Approximate values from a learned model for possibly hypothetical materials (not simulated directly):

Mg0.57Si0.36Ti0.07O0.791N0.426 glass
functional: ML-r2SCAN meta-GGA
remark: a learned potential made the glass
energy of formation: -2.3 eV atom⁻¹